Bi6GaS5 (C2/m, #12) by ML-r2SCAN+rVV10 → reflectance at the dip 44.1 %